Estimates only: a machine-learned model predicted what each named method would give, and no value below is a calculation or measurement. Some random noise has been added.

Note that the ML-r²SCAN+rVV10 work of adhesion (energy per area to part the interface into relaxed surfaces, leaving the impurity where the energy is lower) for a layer of CuZn(110) on a substrate of rock salt-structured ZrN(001) with 7.4 atoms of boron per square nanometre sandwiched between them (remark: this method has passed no lab check, and failed one on pairs that react) is 3.51 J m⁻².
For Au(111) bonded to C40-structured VSi2(0001) with 5.6e14 boron atoms per square centimetre in between (remark: this method has passed no lab check, and failed one on pairs that react), the relaxed separation energy per unit area at the ML-r²SCAN+rVV10 level of theory is 2.3 J m⁻².
If you need the relaxed work of separation for the Ru(0001)/X1 oxyorthosilicate-structured La2SiO5(-101) boundary decorated with 2.8e14 atoms/cm² of fluorine (remark: this method failed a lab check: a work of adhesion's change between two substrates), ML-r²SCAN+rVV10 gives 1.63 J m⁻².
The association energy for neutral defects (positive means attraction) obtained with ML-HSE for a vacancy of O next to Bi on Zr's site in monoclinic ZrO2 (P21/c) is 2.2 eV.
Q: What is the ML-HSE pair binding energy (positive if bound) for neutral pair from neutral constituents for Ge on Be's site next to interstitial Na in wurtzite BeO (P63mc)? A: 0.1 eV.
The ML-HSE number for the pairing energy (isolated neutral defects minus neutral pair, positive if bound) of one iron atom in place of a host Mo atom and a vacancy left by a missing Mo atom on neighbouring sites in single-layer MoSe2 is about 1.4 eV.
If you need the binding energy for neutral pair from neutral constituents (positive means attraction) for a sulfur-for-silicon substitution neighboring a palladium-for-silicon substitution (S(Si)–Pd(Si)) in zinc-blende Si0.5Ge0.5 (an ordered alloy), ML-HSE gives 1.8 eV.
Going by ML-HSE, the pairing energy (neutral defects, isolated defects minus complex) for the Bi–vacancy complex (BiSe–VSe) in 2H-tungsten diselenide should be -0.1 eV.
The relaxed adhesion energy (work per area to split the interface, minimized over which surface keeps the impurity) obtained with ML-r²SCAN+rVV10 for TiN(001) bonded to Ti-terminated 312 MAX-structured Ti3AlC2(0001) with sulfur at a coverage of 0.50 ML in between (remark: this method has passed no lab check, and failed one on pairs that react) is 1.4 J m⁻².
Note on interstitial sulfur where Mo3Si (A15) meets Si(110) (remark: an idealized interface): interfacial dopant segregation energy with ML-r²SCAN is -2.4 eV.
